Surrogate-model predictions

estimated r2SCAN+rVV10 predicts that Pd(001) deposited on HfGeO4(001) (scheelite type) (remark: this method failed a lab check: a work of adhesion's change between two substrates) has a work of separation of 1 J m-2.
estimated r2SCAN+rVV10 gives Fm-3m TbAs(100) on Pnma Sr2Sn(001) (remark: this method failed a lab check: work of separation) a work of separation of 0.9 J m-2.
estimated r2SCAN+rVV10 gives cubic MgAu(100) on top of cubic MgPd(110) a work of separation of 2.2 J m-2.
estimated r2SCAN+rVV10 gives hexagonal Dy(10-11) on top of tetragonal GdVO4(100) (remark: this method failed a lab check: work of separation) a work of separation of 2.3 J m-2.
estimated r2SCAN+rVV10 predicts that Rh(001) deposited on ZrC(110) (rock salt type) (remark: this method has passed no lab check, and failed one on pairs that react) has a work of separation of 5.2 J m-2.
estimated r2SCAN+rVV10 gives R-3m CuAlO2(01-12) on P-4m2 AlInAs2(112) [zincblende (110)] a work of separation of 0.9 J m-2.
estimated r2SCAN+rVV10 predicts that I4/mcm W5Si3(110) on Pm-3m CoAl(110) has a work of separation of 4.2 J m-2.
estimated r2SCAN+rVV10 gives cubic ZrN(100) on top of cubic CsAu(110) (remark: this method failed a lab check: work of separation) a work of separation of 0.8 J m-2.
estimated r2SCAN+rVV10 predicts that I4/m Zr5Te4(110) on Ia-3 Pr2O3(110) (remark: this method failed a lab check: work of separation) has a work of separation of 1.1 J m-2.
estimated r2SCAN+rVV10 gives hexagonal Hf(10-11) on top of cubic V3Sb(100) a work of separation of 3.8 J m-2.
estimated r2SCAN+rVV10 predicts that cubic YSe(100) on top of tetragonal ZnGeAs2(100) (remark: this method failed a lab check: work of separation) has a work of separation of 1.3 J m-2.
estimated r2SCAN+rVV10 gives cubic LaPd3(100) on top of orthorhombic VB(001) a work of separation of 4 J m-2.
estimated r2SCAN+rVV10 gives cubic Co2MnSi(110) on top of orthorhombic BaTiO3(100) (remark: this method failed a lab check: work of separation) a work of separation of 1.4 J m-2.
estimated r2SCAN+rVV10 gives Fm-3m AcH2(111) on Fm-3m Fe3Si(111) a work of separation of 2.7 J m-2.
estimated r2SCAN+rVV10 predicts that orthorhombic WP2(021) on top of rhombohedral NaN3(01-12) (remark: this method failed a lab check: work of separation) has a work of separation of 0.3 J m-2.
estimated r2SCAN+rVV10 predicts that cubic TbZn(110) on top of rhombohedral Sr3V2O8(0001) (remark: this method failed a lab check: work of separation) has a work of separation of 1.2 J m-2.